# Approximate values from a learned model for possibly hypothetical materials (not first-principles results)

We ran ML-r2SCAN meta-GGA on Hf6Sb2Ti (P-62m, no. 189) and found that its reflectivity at the dip wavelength is 44.3 %.

When Y3Co13B2 (P6/mmm) is calculated with ML-r2SCAN meta-GGA, the reflectivity at the dip wavelength is 53.5 %.

When LiTaTi4TlS10 (R3) is calculated with ML-r2SCAN meta-GGA, the reflectivity at the dip wavelength is 23.7 %.

When As2BaRh4 (P42/mnm, no. 136) is calculated with ML-r2SCAN meta-GGA, the reflectivity at the dip wavelength is 52.9 %.

We ran ML-r2SCAN meta-GGA on CeGe2Rh2 (I4/mmm, no. 139) and found that its reflectivity at the dip wavelength is 40.9 %.

We ran ML-r2SCAN meta-GGA on GaMnRh (P63/mmc, no. 194) and found that its reflectivity at the dip wavelength is 46.1 %.

We ran ML-r2SCAN meta-GGA on AgGa3Si4Sr2 (I4mm, no. 107) and found that its reflectivity at the dip wavelength is 52.2 %.

When Ir9ScTa2 (I4/mmm, no. 139) is calculated with ML-r2SCAN meta-GGA, the reflectivity at the dip wavelength is 49.7 %.